# Output of a DFT surrogate for possibly hypothetical materials (not calculations)

Ta5GeLa2 (space group I4/mcm), (001) surface
functional: ML-BEEF-vdW, on RPBE's structures
BEEF-vdW hydrogen adsorption energy E_ads: -0.8 eV

tetragonal BeZnO2 (space group I-42m, No. 121)
functional: ML-r2SCAN
static k value: 8

orthorhombic SeClOF2 (space group Pmm2, No. 25)
functional: ML-r2SCAN
r2SCAN high-frequency relative permittivity: 2.9

cubic AgRhPt6 (110) (space group Fm-3m, No. 225)
functional: ML-r2SCAN
surface energy γ: 1.9 J/m^2

a-Te14.8Ta10.2Si3.7W2.2O69.1
functional: ML-r2SCAN
remark: a learned potential made the glass
low-frequency dielectric constant: 18

orthorhombic Ga2Sn (space group Pnma, No. 62), V_Sn^× defect, in the tin-rich limit
functional: ML-r2SCAN
ΔEf: 0.3 eV

monoclinic Sr2Ge3O8 (space group P2_1/c, No. 14), La_Sr defect
functional: ML-r²SCAN with HSE06 band edges
remark: further charges may be stable
E(+1/0) - E_VBM: 4.7 eV

HgCd3Te4 (space group P-43m), Nb on Cd's site
functional: ML-r²SCAN+rVV10 with HSE06 band edges
remark: further charges may be stable
E(+1/0) - E_VBM: 0.9 eV

orthorhombic InS3 (space group Pmmn, No. 59)
functional: ML-r2SCAN
predicted Eg: 0.0 eV

Ti3Pd5–AlN(0001) interface
functional: ML-r2SCAN
interface energy E_int: 2.0 J/m^2

K0.5Ag0.5TaO3/LaGa0.5In0.5O3 on Ca0.5Pb0.5TiO3(001)
functional: an ML model of a dielectric-dependent hybrid with spin–orbit coupling
remark: this method failed a lab check
conduction band discontinuity ΔEc (positive if higher in LaGa0.5In0.5O3): 1.8 eV

hexagonal RhSCl (space group P6_3mc, No. 186)
functional: ML-G0W0 with spin-orbit coupling
predicted Eg: 2.2 eV